Compound  Method  Resistivity at 300 K [μΩ cm]
spinel CuZr2S4  ML-r2SCAN meta-GGA  66